Surrogate-model predictions

surrogate HSE06 predicts that Sr at a site normally held by Al immediately neighbouring an interstitial Cl atom in α-Al2O3 has a pair binding energy (Sr_Al(-1) + Cl_i(+1) → Sr_Al–Cl_i(0)) of 1.14 eV. ML-estimated HSE06 gives substitutional Lu on the Hf site with the Cr interstitial as its nearest neighbour in HfZrO4 (Pc) (an ordered alloy) a pair binding energy at total charge 0 of 0.35 eV. estimated HSE06 gives Cl on N's site next to Ga on Al's site in wurtzite AlN a binding energy for Cl_N(+2) + Ga_Al(0) → Cl_N–Ga_Al(+2) of 0.13 eV. surrogate HSE06 predicts that a Se atom occupying an O site paired with a W_Hf substitution in m-HfO2 has a stabilization energy of the pair in Se_O(+6) + W_Hf(+2) → Se_O–W_Hf(+8) of -2.07 eV.